Compound & Space group & Functional & Remark & Highest-frequency Γ mode without LO–TO splitting [cm⁻¹] \\
\hline
CaBrF & Pnma & ML-r2SCAN+rVV10 & without LO-TO splitting & 368 \\
TmEr3YNd3O12 & Cmmm & ML-PBE0 & without LO-TO splitting & 665 \\
CsMn4Rh2F19 & P321 & ML-r2SCAN+U & without LO-TO splitting & 621 \\
InCd6 & C2 & ML-r²SCAN & without LO-TO splitting & 151 \\